{"formula": "MoO6Sr3", "sg": "R3", "xc": "ML-r²SCAN", "ε_inf": 4.05}
{"formula": "La2O7SrW (20-1) surface", "sg": "P2_1/c", "xc": "ML-r²SCAN", "surface energy [J/m²]": 0.85}
{"formula": "N3Y2", "sg": "I-43d", "case": "neutral missing Y atom, yttrium chemical potential at its upper limit", "xc": "ML-r²SCAN", "formation energy [eV]": 5.34}
{"formula": "amorphous La0.55Hf0.45OxNy (N/(N+O) = 0.28)", "xc": "ML-r²SCAN", "remark": "a learned potential made the glass", "ε(0)": 24.4}
{"formula": "LaPt3Al2", "sg": "Cmcm", "xc": "ML-r²SCAN", "enthalpy of formation [eV per atom]": -1.17}
{"formula": "TiV4W3", "sg": "P-4m2", "xc": "ML-r²SCAN", "plasma energy [eV]": 5.12}
{"formula": "bilayer TlCSeO3F3", "xc": "ML-r2SCAN+rVV10", "remark": "this method failed a lab check", "interlayer separation energy [J/m²]": 0.221}
{"formula": "Ag2Mg8Rh", "sg": "C2/m", "xc": "ML-r²SCAN", "enthalpy of formation [eV per atom]": -0.18}